Machine-learning estimates, not calculations

Immm V3B4(001) on Cmcm BaZnOS(010); ML-predicted r2SCAN+rVV10 (remark: this method failed a lab check: work of separation); work of separation: 1.29 J m-2
Fe4N(111) (Pm-3m) on top of Cu3Au(111) (Pm-3m); ML-predicted r2SCAN+rVV10; work of separation: 3.63 J m-2
Ni3N(0001) (P6322) on top of WN(0001) (P-6m2); ML-predicted r2SCAN+rVV10; work of separation: 5.84 J m-2
LaTe(100) (Fm-3m) on top of Th3N4(0001) (R-3m); ML-predicted r2SCAN+rVV10 (remark: this method failed a lab check: work of separation); work of separation: 1.28 J m-2
interface between Co(0001) and Ta-terminated TaB2(0001) (aluminium diboride structure); ML-predicted r2SCAN+rVV10 (remark: this method has passed no lab check, and failed one on pairs that react); work of separation: 5.32 J m-2
YSi2(001) (I41/amd) on top of La2TiO5(100) (Pnma); ML-predicted r2SCAN+rVV10 (remark: this method failed a lab check: work of separation); work of separation: 1.51 J m-2
Cu3Al(100) (Pmmn) on top of Ti2AlC(0001) (P63/mmc); ML-predicted r2SCAN+rVV10; work of separation: 4.13 J m-2
Ta2Se(001) (P4/nmm) on top of CaTe(100) (Fm-3m); ML-predicted r2SCAN+rVV10 (remark: this method failed a lab check: work of separation); work of separation: 0.37 J m-2